Predictions of a model fitted to DFT for known or invented materials (not calculations):

| formula | space group | system | functional | remark | result |
|---|---|---|---|---|---|
| Se68Te32 glass | - | - | an ML model of a learned potential | - | volumetric mass density 4.77 g/cm3 |
| Zr3SrO | Cmcm | (130) surface | ML-RPBE | - | nitrogen adsorption energy calculated with the RPBE functional -2.80 eV |
| SiO2/HfO2 (amorphous, oxide dipole layer with Sc/Ge = 75/25) | - | - | ML-r2SCAN meta-GGA | a learned potential made the glass; this method failed a lab check; the HfO2 is largely crystalline | ΔV_th -0.119 V |
| SrCuSF | P4/nmm | - | ML-r2SCAN meta-GGA | - | static k value 12.4 |
| amorphous Sc47Si32Al21 oxide | - | - | ML-r2SCAN meta-GGA | a learned potential made the glass | energy of formation per atom -3.30 eV per atom |
| fcc Pd | - | dilute Mo impurity | ML-r2SCAN meta-GGA | - | solution energy referenced to the solute's elemental chemical potential -0.71 eV |
| PdSc2Se4(100) surface | C2/m, no. 12 | from the bulk band edges | ML-r2SCAN meta-GGA | - | E_vac − E_VBM 5.52 eV |
| HfAl3/c-BN(110) Schottky junction | - | - | ML-r2SCAN with HSE06 band edges | this method failed a lab check | electron Schottky barrier 2.73 eV |